Estimated by a model fitted to DFT

Within ML-predicted r2SCAN+rVV10, hexagonal NbSe2(0001)/orthorhombic CaTi2O4(001) is found to have a work of separation of 1.83 J/m². Within ML-predicted r2SCAN+rVV10, bcc Ta(110)/rhombohedral B(11-20) (remark: this method failed a lab check: work of separation) is found to have a work of separation of 4.04 J/m². cubic LaRh2(110)/rhombohedral Sr3P2O8(01-12) was studied in ML-predicted r2SCAN+rVV10 (remark: this method failed a lab check: work of separation), where its work of separation equals 1.37 J/m². orthorhombic NiGe(001)/orthorhombic K2Se3(010) was studied in ML-predicted r2SCAN+rVV10 (remark: this method failed a lab check: work of separation), where its work of separation equals 1.08 J/m².